# Surrogate-model predictions

[ML-DFT (r2SCAN)] tetragonal CaMg₂Pd₂ in I4/mmm: plasma frequency = 5.51 eV
[ML-DD-RSH-CAM] BAsO4 in P3121, Zr on B's site (remark: further charges may be stable): trap level Et − Ev (+1/0) = 6.27 eV
[ML-DFT (r2SCAN)] cubic MgPdIn₂ (331) surface in Fm3̄m: surface energy per unit area = 0.56 J/m2
[ML-DFT (r2SCAN)] Ba29In7AgGe23 in Pmm2: G-modulus = 19.6 GPa